# Learned estimates of DFT results for real and hypothetical materials (not calculations)

Compound, Theory, Electron barrier [eV]
Mo(110) on a CaF2(111) (fluorite type) substrate, ML-r²SCAN+rVV10 with HSE06 band edges, 3.23